Surrogate-model predictions

C, S_C with a neighbouring V_C in the +1 charge state, diamond-cubic by ML-predicted r2SCAN -> activation energy for migration 7.69 eV
orthorhombic YF3, interstitially diffusing Br, q = +3 by surrogate r2SCAN -> kinetic barrier to long-range diffusion 1.57 eV
silicon, Cu interstitial beside Ag on the Si site by estimated HSE06 -> energy gain upon Ag_Si(0) + Cu_i(+1) → Ag_Si–Cu_i(+1) 0.61 eV
hexagonal La2O3, Si_La substitutional defect immediately neighbouring a single S atom replacing O by surrogate HSE06 -> binding energy for S_O(+2) + Si_La(+1) → S_O–Si_La(+3) 1.02 eV